| formula | method | remark | interlayer separation energy [J/m^2] |
|---|---|---|---|
| TaOAs2 in bilayer form | ML-r²SCAN+rVV10 | this method failed a lab check | 0.370 |
| RuNiS4 in bilayer form | ML-r²SCAN+rVV10 | this method failed a lab check | 0.539 |
| VF4 in bilayer form | ML-r²SCAN+rVV10 | this method failed a lab check | 0.268 |
| bilayer Ta2Te3 | ML-r²SCAN+rVV10 | this method failed a lab check | 0.352 |
| PdS in bilayer form | ML-r²SCAN+rVV10 | this method failed a lab check | 0.496 |
| PI3 in bilayer form | ML-r²SCAN+rVV10 | this method failed a lab check | 0.202 |
| bilayer GeP2S6 | ML-r²SCAN+rVV10 | this method failed a lab check | 0.259 |
| TiOCl2 in bilayer form | ML-r²SCAN+rVV10 | this method failed a lab check | 0.195 |
| CoNBr in bilayer form | ML-r²SCAN+rVV10 | this method failed a lab check | 0.244 |
| AgBiSb2S6 in bilayer form | ML-r²SCAN+rVV10 | this method failed a lab check | 0.349 |
| CoSb2O3Cl2 in bilayer form | ML-r²SCAN+rVV10 | this method failed a lab check | 0.301 |
| KN3H3O3 in bilayer form | ML-r²SCAN+rVV10 | this method failed a lab check | 0.342 |
| bilayer WLi2Se4 | ML-r²SCAN+rVV10 | this method failed a lab check | 0.212 |
| bilayer MnAsS3 | ML-r²SCAN+rVV10 | this method failed a lab check | 0.275 |
| AuAgCl4 in bilayer form | ML-r²SCAN+rVV10 | this method failed a lab check | 0.233 |
| Mg(OH)2 in bilayer form | ML-r²SCAN+rVV10 | this method failed a lab check | 0.553 |
| NiI2 in bilayer form | ML-r²SCAN+rVV10 | this method failed a lab check | 0.228 |
| Nb3As2Se6 in bilayer form | ML-r²SCAN+rVV10 | this method failed a lab check | 0.366 |
| bilayer TaFe2Te2 | ML-r²SCAN+rVV10 | this method failed a lab check | 0.370 |
| Nb2S6Pd in bilayer form | ML-r²SCAN+rVV10 | this method failed a lab check | 0.351 |
| GeAs2S6 in bilayer form | ML-r²SCAN+rVV10 | this method failed a lab check | 0.262 |
| FeBr2 in bilayer form | ML-r²SCAN+rVV10 | this method failed a lab check | 0.214 |
| CoTe2 in bilayer form | ML-r²SCAN+rVV10 | this method failed a lab check | 0.786 |
| bilayer InOI | ML-r²SCAN+rVV10 | this method failed a lab check | 0.227 |
| bilayer PdSeS | ML-r²SCAN+rVV10 | this method failed a lab check | 0.413 |
| bilayer V2PdSe6 | ML-r²SCAN+rVV10 | this method failed a lab check | 0.378 |
| Au2Se in bilayer form | ML-r²SCAN+rVV10 | this method failed a lab check | 0.372 |
| MgWSeO6 in bilayer form | ML-r²SCAN+rVV10 | this method failed a lab check | 0.469 |
| VTcTe4 in bilayer form | ML-r²SCAN+rVV10 | this method failed a lab check | 0.351 |
| La2PBr2 in bilayer form | ML-r²SCAN+rVV10 | this method failed a lab check | 0.203 |
| NbCoTe2 in bilayer form | ML-r²SCAN+rVV10 | this method failed a lab check | 0.372 |
| IO3F in bilayer form | ML-r²SCAN+rVV10 | this method failed a lab check | 0.410 |